ML estimates for real and hypothetical materials.

With ML-r2SCAN+U, we obtain for the manganese iron molybdenum oxide Mn17FeMo6O36 (C2/c, monoclinic) a Young's modulus of 128 GPa. With ML-r2SCAN+rVV10, we obtain for intermetallic Fe2NiIr8Au (I4mm, tetragonal) a Young's modulus of 380 GPa. With ML-DFT-r2SCAN, we obtain for Ga2CO (R-3m, rhombohedral) a Young's modulus of 247 GPa. With ML-DFT-r2SCAN, we obtain for the cobalt platinum germanide Co3Pt3Ge4 (Im-3m, cubic) a Young's modulus of 142 GPa.